## MnFeC (P6̄2m)
ML-r²SCAN results
small-sphere absorption in water over the 400–700 nm range: 12.1 μm²/μm³

## Sb₂N₃Br (C2/m)
ML-r²SCAN results
cohesive energy: 3.52 eV per atom

## La2CoRh (P21/m)
ML-r²SCAN results
V/N: 23.8 Å^3/atom

## Cs₃Mg₂Bi₆Au₃ (C2/m)
ML-r2SCAN+rVV10 results
average imaginary part of the interband relative permittivity (800–2500 nm): 12.8

## BaPt₂Al₉ (P6/mmm)
ML-r²SCAN results
reflectance at a wavelength of 650 nm: 60.2 %

## MoTe2 (P-6m2), Sb on Te's site, in the growth that favours it most
ML-r2SCAN+rVV10 with HSE06 band edges results
remark: further charges may be stable
formation energy (charge -1, Fermi level at VBM): 1.32 eV

## film of hexagonal tantalum diboride (101̄1) on fcc aluminum(110)
ML-r2SCAN+rVV10 results
junction contact potential: 0.34 eV

## Fe₄Co₃Ir (Im3̄m)
ML-r²SCAN results
Young's modulus: 273 GPa